Estimates from a network trained on simulations for possibly hypothetical materials (not calculations)

When GaAs (100) covered by La2Sn5 is calculated with ML-r²SCAN, the specific interface energy γ_i is -0.04 J/m².
When Si (100) covered by LaPt5, with interfacial Te is calculated with ML-r²SCAN, the specific interface energy γ_i is -0.48 J/m².
We ran ML-r2SCAN+rVV10 on amorphous Ge31Sb15Se36Te18 (remark: a learned potential made the glass) and found that its density is 5.14 g/cm3.
We ran ML-r2SCAN+rVV10 with HSE06 band edges on a tetragonal Ga2AsP (112) [zincblende (110)]/cubic Dy2O3 (110) heterostructure (remark: 4f levels left out) and found that its valence band discontinuity ΔE_v (positive if higher in the film) is 3.13 eV.
We ran ML-r2SCAN+rVV10 on a (010)-oriented surface of orthorhombic CsKPdTe2 (#44) and found that its specific surface energy is 0.41 J/m².
We ran ML-r2SCAN+rVV10 on the Pt (111)/B-terminated aluminium diboride-type HfB2 (0001) interface (remark: this method failed a lab check) and found that its ideal work of separation is 4.57 J/m².
We ran ML-r²SCAN on a (10-11)-oriented surface of trigonal tantalum hemicarbide (#156) and found that its WF is 4.11 eV.
When Si23.5Al14.5Zr1.2O40.8N20.1 glass is calculated with ML-r2SCAN+rVV10 (remark: a learned potential made the glass), the density is 2.92 g/cm3.
When orthorhombic In3Te4Br (#33) is calculated with ML-r2SCAN+rVV10, the bulk modulus is 19.0 GPa.
We ran ML-r2SCAN with HSE06 band edges on the point defect Ag_Al in orthorhombic LuAl2Ag3S6 (#59) (at the chemical potential limit most favorable to the defect) (remark: further charges may be stable) and found that its formation energy with the Fermi level at midgap is 0.45 eV.
When the (100) surface of Mg5Ga6O14 (C2/m) (from the bulk band edges) is calculated with ML-r²SCAN, the ionisation energy is 6.63 eV.
When Cu3Ti2O6 (C2/m) is calculated with ML-r2SCAN+U, the m_h* is 4.4 m0.
When a tetragonal Ti5Te4 (110)/tetragonal ZrO2 (001) junction is calculated with ML-r2SCAN+rVV10 (remark: this method failed a lab check), the ideal work of separation is 0.84 J/m².
We ran ML-r2SCAN, over all directions on orthorhombic Nb2SbS10 (#18) and found that its average electron effective mass is 1.48 m0.
When a (001)-oriented surface of tetragonal beryllium sulfide (#136) (from the bulk band edges) is calculated with ML-HSE, the ionisation energy is 6.90 eV.
When the point defect V_Fe in monoclinic Ca11Fe14O32 (#5) is calculated with ML-HSE (remark: further charges may be stable), the (0/+1) donor level above the valence band is 0.57 eV.
We ran ML-r2SCAN+rVV10 on a fcc Ni (111)/cubic YB12 (111) junction (remark: this method failed a lab check) and found that its ideal work of separation is 5.46 J/m².
We ran ML-r²SCAN on the (100) surface of GdBiCr2O6 (Pmc21) and found that its specific surface energy is 1.32 J/m².
When Pm-3m HfIr3(111) on Fddd RuAl2(111) is calculated with ML-r2SCAN+rVV10 with HSE06 band edges (remark: this method failed a lab check), the Schottky barrier Φ_n is 0.85 eV.
We ran ML-r²SCAN on orthorhombic Y2VSbN (#63) and found that its bulk modulus is 98 GPa.
We ran ML-r²SCAN on monoclinic Cu2MgGeSSe3 (#8) and found that its estimated band gap is 0.64 eV.
We ran ML-r2SCAN+rVV10 on the TiN (001)/scheelite-type BaWO4 (101) interface (remark: this method failed a lab check) and found that its ideal work of separation is 0.60 J/m².
We ran ML-r²SCAN on trigonal MgZn3GeTe4Se (#164) and found that its bulk modulus is 49.6 GPa.
We ran ML-HSE on rhombohedral Y2OSe (#160) and found that its estimated band gap is 0.06 eV.